ML estimates for materials that may not exist

Nb–Ti–Zr–O glass (18.7 at.% Nb, 8.5 at.% Ti, 3 at.% Zr and 69.8 at.% O)
functional: ML-r2SCAN
remark: a learned potential made the glass
static relative permittivity: 25.8

amorphous B57Ti23Mg17Si3 oxide
functional: ML-r2SCAN with HSE06's shift
remark: a learned potential made the glass; this method failed a lab check
estimated optical band gap Eg from the Tauc plot: 4.44 eV

NbO on In2AsP(001)
functional: ML-r2SCAN with HSE06 band edges
remark: this method failed a lab check
n-type barrier height: -0.03 eV

triclinic CsK2TcO4 (P1, no. 1)
functional: ML-r2SCAN+rVV10
direction-averaged phonon thermal conductivity of the isotopically pure crystal at 300 K from the Boltzmann transport equation with r2SCAN: 0.80 W/(m·K)

GaAs0.5Sb0.5/Al0.5625Ga0.4375As0.625Sb0.375 heterostructure, (001) orientation, at the in-plane lattice constant of Si0.25Ge0.75
functional: ML-HSE06 + SOC
remark: this method failed a lab check
VBM of GaAs0.5Sb0.5 relative to Al0.5625Ga0.4375As0.625Sb0.375: 0.35 eV

UYb4Sn (F-43m), (110) surface
functional: ML-r2SCAN
electron work function: 3.11 eV

monoclinic PdHfO4 (P2/c, no. 13)
functional: ML-r2SCAN
shear modulus G: 79 GPa

cubic ZrAuIn (F-43m, no. 216), Ge_In defect
functional: ML-r2SCAN with HSE06 band edges
remark: further charges may be stable
charge-state transition level (+1/0) referenced to the VBM: 0.61 eV

bilayer of VNiSe5
functional: ML-r2SCAN+rVV10
remark: this method failed a lab check
work of separation W_sep: 0.369 J/m^2

orthorhombic BaTcO3 (Pnma, no. 62)
functional: ML-r2SCAN+U
ΔHf: -2.43 eV per atom

monoclinic BaZn3Al3 (P2_1/m, no. 11), (10-3) surface
functional: ML-r2SCAN
electron work function: 3.49 eV

monoclinic ordered CaSnTe1.5Se0.5 (P2_1/m, no. 11)
functional: ML-r2SCAN+rVV10
estimated bandgap energy: 0.80 eV